formula, method, remark, result
cubic C(100)/cubic Ar(100) heterojunction, ML-r2SCAN+rVV10 with HSE06 band edges, -, VBO (C − Ar) 4.48 eV
Fm-3m Xe(111) on Fd-3m Si(110), ML-r2SCAN+rVV10 with HSE06 band edges, -, VBO (Xe − Si) -2.94 eV
Fm-3m RbBr(100) on F-43m GaSb(110), ML-r2SCAN+rVV10 with HSE06 band edges, -, VBO (RbBr − GaSb) -2.68 eV
rhombohedral RbTbSe2(10-14)/monoclinic La2SiO5(100) heterojunction, ML-r2SCAN+rVV10 with HSE06 band edges, 4f levels left out, VBO (RbTbSe2 − La2SiO5) 2.23 eV
tetragonal BaSrTi2O6(100) [perovskite (110)]/cubic Si(111) heterojunction, ML-r2SCAN+rVV10 with HSE06 band edges, -, VBO (BaSrTi2O6 − Si) -2.80 eV
Cmc21 Cs2Se3(110) on P63/m Ba4Ta2O9(0001), ML-r2SCAN+rVV10 with HSE06 band edges, -, VBO (Cs2Se3 − Ba4Ta2O9) 1.16 eV
R-3m RbSmO2(10-14) on P42/mnm NiF2(110), ML-r2SCAN+rVV10 with HSE06 band edges, 4f levels left out, VBO (RbSmO2 − NiF2) 2.10 eV
Fm-3m CaO(100) on P63/mmc SrAgP(0001), ML-r2SCAN+rVV10 with HSE06 band edges, -, VBO (CaO − SrAgP) -3.83 eV